Machine-learning estimates, not calculations

| Formula | Theory | Remark | Work of separation [J/m^2] |
|---|---|---|---|
| cubic LaMg(110) on a cubic ZnGa2O4(110) substrate | surrogate r2SCAN+rVV10 | this method failed a lab check: work of separation | 3.44 |
| trigonal SrGeTeO6(0001) on a hexagonal BN(0001) substrate | surrogate r2SCAN+rVV10 | - | 0.32 |
| W(110) [Im-3m] on a tetragonal Nb5Si3(100) substrate | surrogate r2SCAN+rVV10 | - | 4.68 |
| tetragonal PdHg(111) on an orthorhombic InOF(101) substrate | surrogate r2SCAN+rVV10 | this method failed a lab check: work of separation | 0.88 |
| trigonal Ti2O(01-11) on a hexagonal Co(10-11) substrate | surrogate r2SCAN+rVV10 | - | 4.16 |
| monoclinic Ni3Sn4(001) on a trigonal BaMg2Sb2(0001) substrate | surrogate r2SCAN+rVV10 | this method failed a lab check: work of separation | 1 |
| cubic LaCd(111) on a cubic Cr3Si(111) substrate | surrogate r2SCAN+rVV10 | - | 2.93 |
| cubic Rh(110) on a cubic Ti3AlC(111) substrate | surrogate r2SCAN+rVV10 | - | 5.89 |
| hexagonal Co(10-10) on a hexagonal BaAgSb(10-10) substrate | surrogate r2SCAN+rVV10 | this method failed a lab check: work of separation | 1.49 |
| hexagonal Ti2AlC(0001) on a cubic V3Sn(111) substrate | surrogate r2SCAN+rVV10 | - | 4.04 |
| cubic Fe(110) on a cubic KZnF3(110) substrate | surrogate r2SCAN+rVV10 | this method failed a lab check: work of separation | 1.07 |
| Hf(0001) on AlN(10−10) (wurtzite structure) | surrogate r2SCAN+rVV10 | this method failed its lab check | 2.84 |
| hexagonal Hf(0001) on an orthorhombic Al2TiO5(010) substrate | surrogate r2SCAN+rVV10 | this method failed a lab check: work of separation | 2.41 |
| rhombohedral Bi(0001) on a cubic MgAu(111) substrate | surrogate r2SCAN+rVV10 | - | 0.98 |
| orthorhombic YGe(001) on a hexagonal ZrNi3(10-10) substrate | surrogate r2SCAN+rVV10 | - | 3.11 |
| Pnma SrRuO3(010) on Pnma HfSi(110) | surrogate r2SCAN+rVV10 | - | 3.38 |
| I4/mcm Ni2B(211) on Immm K2PtS2(001) | surrogate r2SCAN+rVV10 | this method failed a lab check: work of separation | 0.66 |
| cubic Ti3AlN(100) on a cubic Al(110) substrate | surrogate r2SCAN+rVV10 | - | 2.32 |
| hexagonal Ti5Si3(10-10) on a hexagonal TiSe(10-10) substrate | surrogate r2SCAN+rVV10 | - | 2.57 |
| cubic CoSi2(110) on a cubic ZnS(110) substrate | surrogate r2SCAN+rVV10 | this method failed a lab check: work of separation | 1.45 |
| Im-3m Na(110) on Pm-3m Ti3AlC(110) | surrogate r2SCAN+rVV10 | - | 1.33 |
| cubic AuZn(110) on an orthorhombic BiVO4(010) substrate | surrogate r2SCAN+rVV10 | this method failed a lab check: work of separation | 0.81 |
| Pnma YScO3(001) on R-3m NaLuS2(10-14) | surrogate r2SCAN+rVV10 | - | 1.07 |
| I4/m Ti5Se4(110) on P63/mmc ScTe(10-11) | surrogate r2SCAN+rVV10 | - | 0.93 |
| Be(0001) on Sc-ended ScB2(0001) (aluminium diboride structure) | surrogate r2SCAN+rVV10 | this method has passed no lab check, and failed one on pairs that react | 3.23 |
| tetragonal V3B2(201) on a trigonal Ge3N4(10-10) substrate | surrogate r2SCAN+rVV10 | this method failed a lab check: work of separation | 2.98 |
| cubic perovskite-structured SrVO3(110)/Pb(111) interface | surrogate r2SCAN+rVV10 | this method has passed no lab check, and failed one on pairs that react | 0.51 |
| rhombohedral As(0001) on a tetragonal Bi2O2Se(101) substrate | surrogate r2SCAN+rVV10 | this method failed a lab check: work of separation | 0.35 |
| tetragonal V3B2(110) on a tetragonal ZrO2(100) substrate | surrogate r2SCAN+rVV10 | this method failed a lab check: work of separation | 2.46 |
| cubic Co2MnGe(111) on a hexagonal WC(10-11) substrate | surrogate r2SCAN+rVV10 | - | 5 |
| tetragonal Zr3Te(100) on a cubic AlAs(100) substrate | surrogate r2SCAN+rVV10 | this method failed a lab check: work of separation | 2.75 |
| tetragonal W2B(101) on a cubic CdO(100) substrate | surrogate r2SCAN+rVV10 | this method failed a lab check: work of separation | 2.38 |